* NbB2(11-20) grown on SnSe2(0001): ML-r2SCAN+rVV10 (remark: this method failed a lab check) work of separation W_sep 1.79 J m⁻²
* Mn2TlOF4 (space group Imm2): ML-r2SCAN+U incompressibility 66 GPa